Rough figures, taken from calculations and perturbed at random.

Question: For the Ti2AlC(0001)/WN(0001) interface, what is the work of separation in approximate r2SCAN+rVV10? Answer: about 6.3 J/m².
For a La-for-Hf substitution next to a Si antisite on the Hf site in zircon-type HfSiO4 (remark: the host may rearrange around La_Hf–Si_Hf(+1)), the approximate PBE0 E_bind ((La_{Hf}–Si_{Hf})⁺¹ formed from La_{Hf}⁰ + Si_{Hf}⁺¹, positive means attraction) is 1.13 eV.
The approximate r2SCAN (VASP, relaxed) functional places the E_seg relative to the bulk for the Ga-doped a-Ti0.50(Si,Ge)0.50/Si0.5Ge0.5 interface (sample 9, dopant on Si site 3 of the film, next to 6 Ti, 1 Ge and 1 Si) at about -0.2 eV.
Question: For R-3m CdCN2(01-12) on F-43m SiC(110), what is the Ec(CdCN2) - Ec(SiC) in approximate r2SCAN+rVV10 with HSE06 band edges? Answer: about 1.49 eV.
The approximate HSE06 number for the transition level ε(0/-1) measured from the VBM of a lattice vacancy in Si-I is about 0.71 eV.
If you need the interfacial segregation energy (Ge bulk reference) for S_Ge at the GaAs/Ge(110) heterointerface (1.46×10¹⁴ cm⁻²) (remark: another sort of site lies lower), approximate HSE06 gives about -0.51 eV.
For reference, the approximate HSE06 E_bind (neutral defects, positive means attraction) for a P-for-Si substitution next to a vacancy on the Si sublattice in zinc-blende Si0.5Ge0.5 (ordered arrangement of the alloy atoms) (remark: P_Si–v_Si can rearrange into a lower defect; P_Si(+1) can rearrange into a lower defect) is 1.1 eV.
Note that the approximate HSE06 transition level ε(+1/0) measured from the VBM for interstitial Cl in diamond cubic Si (Fd-3m) is 0.93 eV.
Based on approximate r2SCAN+rVV10, the rigid work of separation for the MoSSe monolayer (S side down)/Cd(0001) interface is estimated at 0.3 J/m².
Note that the approximate r²SCAN upper-bound estimate of the three-dimensional migration energy barrier for Mn hopping between interstitial positions in ordered crystalline InGaZnO4 (P2/m, No. 10, q=+3, unpaired electrons: 4) (remark: In r2SCAN a form with the displaced host atom further from the guest, or the host further rearranged, lies up to 0.1 eV below the lowest compact form) is about 2.82 eV.
Next is Be migration by the interstitial mechanism in Ga2O3 (C2/m, β-phase, charge +2), where approximate r²SCAN puts the upper-bound estimate of the three-dimensional migration energy barrier at about 1.37 eV.
Density functional theory with approximate r²SCAN puts the highest saddle-point energy for solute jumps for diffusion of the Na_{Zn}-V_{Zn} complex in zinc-blende ZnS (F-43m, No. 216, q=-3) (remark: The guest and the vacancy have formal charges of one sign, so they may repel, and be kept together only by the definition; In r2SCAN a form with the empty site further from the guest, or the host further rearranged, lies up to 0.3 eV below the lowest compact form; The r2SCAN search in 216 sites also met a path whose top is at only about 0.9 eV) at 0.09 eV.
For the Ir host with Au solute at T = 800 K, the approximate r²SCAN segregation energy at the most favourable site is -1.13 eV.
